Machine-learning estimates, not calculations

With surrogate HSE06, we obtain for the 1NN complex of Ga occupying one Mo site with one Mg atom in place of a host Mo atom in bulk 2H-MoS2 (remark: shallow levels aren't counted) a 0/-1 transition level relative to the CBM (downward) of 1.2 eV.
With ML-estimated HSE06, we obtain for C substituting for Ga and a single S atom replacing O side by side in β-Ga2O3 (C2/m) a fixed-charge binding energy (q = +1) of 1.08 eV.
With ML-predicted HSE06, we obtain for As occupying one O site with a vacancy on the O sublattice as its nearest neighbour in polar orthorhombic HfO2 a binding energy associated with As_O(-1) + v_O(0) → As_O–v_O(-1) of 0.71 eV.
Calculations on the S-on-O substitution with the O monovacancy as its nearest neighbour in corundum (Al2O3) with estimated HSE06 (remark: shallow levels aren't counted) yield a ε(+1/0) − E_V of 4.27 eV.